Surrogate-model predictions for materials that may not exist:

[ML-r²SCANh] HAsTeO5 (space group P2_1/c, monoclinic): energy of formation = -1.14 eV per atom
[ML-r²SCAN] NiHfS2 (space group P-6m2, hexagonal): energy of formation = -1.23 eV per atom
[ML-r²SCAN] Fe4GeSb12 (space group Im-3, cubic): energy of formation = 0.10 eV per atom
[ML-r²SCAN] K3NbSe4 (space group Pnma, orthorhombic): energy of formation = -1.31 eV per atom